Estimated by a model fitted to DFT

BN (F$\bar{4}$3m), As–Fe defect pair (As$_\text{N}$–Fe$_\text{i}$) by estimated HSE06 => complex binding energy for (As$_\text{N}$–Fe$_\text{i}$)$^{-}$ formed from As$_\text{N}^{0}$ + Fe$_\text{i}^{-}$ (> 0 is attractive) 0.8 eV
alpha-quartz SiO2 (P3221), F on O's site next to Re on Si's site by estimated HSE06 => complex binding energy for (F$_\text{O}$–Re$_\text{Si}$)$^{2+}$ formed from F$_\text{O}^{+}$ + Re$_\text{Si}^{+}$ (> 0 is attractive) -0.39 eV
orthorhombic NiSi (Pnma), vacancy-assisted diffusion of substitutional Cd on Ni sites by ML-predicted r²SCAN => migration barrier 2.49 eV
4H-SiC (P6$_{3}$mc), Mg–Ni defect pair (Mg$_\text{C}$–Ni$_\text{i}$) by estimated HSE06 => complex binding energy for (Mg$_\text{C}$–Ni$_\text{i}$)$^{-}$ formed from Mg$_\text{C}^{-}$ + Ni$_\text{i}^{0}$ (> 0 is attractive) 1.45 eV
baddeleyite (ZrO$_{2}$), Al–Sb defect pair (Al$_\text{Zr}$–Sb$_\text{Zr}$) by ML-HSE06 => complex binding energy for neutral pair from neutral constituents (> 0 is attractive) 3.35 eV
cubic BAs (F-43m), Sb on B's site next to interstitial O by ML-HSE06 => complex binding energy for Fermi energy at mid-gap (> 0 is attractive) 0.04 eV
diamond cubic Si (Fd-3m), Y on Si's site next to interstitial Ni by ML-estimated HSE06 => complex binding energy for neutral pair from neutral constituents (> 0 is attractive) 0.65 eV
bixbyite In$_{2}$O$_{3}$, Cu–Co defect pair (Cu$_\text{In}$–Co$_\text{i}$) by estimated HSE06 => complex binding energy for (Cu$_\text{In}$–Co$_\text{i}$)$^{+}$ formed from Cu$_\text{In}^{-}$ + Co$_\text{i}^{2+}$ (> 0 is attractive) 2.53 eV
monoclinic HfO$_{2}$ (P2$_{1}$/c), As–La defect pair (As$_\text{Hf}$–La$_\text{Hf}$) by estimated HSE06 (remark: shallow levels aren't counted) => (2+/+) thermodynamic transition level above the valence band edge 0.22 eV
β-Si$_{3}$N$_{4}$, Al–Se defect pair (Al$_\text{Si}$–Se$_\text{N}$) by ML-predicted HSE06 => complex binding energy for neutral pair from neutral constituents (> 0 is attractive) 5.08 eV
α-Al2O3 (R-3c), I on O's site next to Re on Al's site by ML-estimated HSE06 (remark: shallow levels aren't counted) => (4+/3+) thermodynamic transition level above the valence band edge 0.9 eV
tetragonal TiSrO$_{3}$, Hf–Na defect pair (Hf$_\text{Sr}$–Na$_\text{Sr}$) by ML-HSE06 => complex binding energy for (Hf$_\text{Sr}$–Na$_\text{Sr}$)$^{0}$ formed from Hf$_\text{Sr}^{+}$ + Na$_\text{Sr}^{-}$ (> 0 is attractive) -0.05 eV
wurtzite ZnO, C–Cl defect pair (C$_\text{O}$–Cl$_\text{i}$) by surrogate HSE06 => complex binding energy for (C$_\text{O}$–Cl$_\text{i}$)$^{+}$ formed from C$_\text{O}^{0}$ + Cl$_\text{i}^{+}$ (> 0 is attractive) 0.95 eV
diamond-cubic Ge, Hf–In defect pair (Hf$_\text{Ge}$–In$_\text{Ge}$) by ML-HSE06 (remark: shallow levels aren't counted) => (0/-) thermodynamic transition level above the valence band edge 0.16 eV
HfZrO4 (Pc), I on O's site next to W on Hf's site, an ordered alloy by ML-estimated HSE06 => complex binding energy for neutral pair from neutral constituents (> 0 is attractive) 1.36 eV
Si2N2O (Cmc21), I migration by the interstitial mechanism, orthorhombic, charge 0 by surrogate r²SCAN => migration barrier 0.64 eV
wurtzite GaN (P6$_{3}$mc), Na–Te defect pair (Na$_\text{Ga}$–Te$_\text{N}$) by ML-estimated HSE06 (remark: shallow levels aren't counted) => (0/-) thermodynamic transition level above the valence band edge 1.58 eV
tetragonal GeO$_{2}$, Li–Ti defect pair (Li$_\text{Ge}$–Ti$_\text{Ge}$) by ML-predicted HSE06 => complex binding energy for neutral pair from neutral constituents (> 0 is attractive) 0.34 eV
zincblende AlAs (F$\bar{4}$3m), Zr interstitial migration, 1+ charge state by ML-predicted r²SCAN => migration barrier 2.19 eV
TiO2 (P42/mnm), Sb migration by the vacancy mechanism, rutile, on Ti's site, paired with a vacancy of Ti, charge -3 by surrogate r²SCAN => migration barrier 2.21 eV
zincblende CdTe (F$\bar{4}$3m), vacancy-assisted diffusion of substitutional W on Cd sites, 2+ charge state by surrogate HSE06 => migration barrier 1.9 eV
NiSi2 (Fm-3m), Li migration by the vacancy mechanism, fluorite-type, on Si's site, paired with a vacancy of Si by surrogate r²SCAN => migration barrier 1.62 eV
ZnGaInO$_{4}$ (P2/m), P–Zr defect pair (P$_\text{O}$–Zr$_\text{Ga}$), ordered alloy phase by ML-estimated HSE06 => complex binding energy for neutral pair from neutral constituents (> 0 is attractive) 1.27 eV
CuAu-I ordered In$_{0.5}$Ga$_{0.5}$As (P$\bar{4}$m2), Y–Li defect pair (Y$_\text{Ga}$–Li$_\text{i}$), ordered alloy phase by ML-predicted HSE06 => complex binding energy for (Y$_\text{Ga}$–Li$_\text{i}$)$^{+}$ formed from Y$_\text{Ga}^{0}$ + Li$_\text{i}^{+}$ (> 0 is attractive) 0.11 eV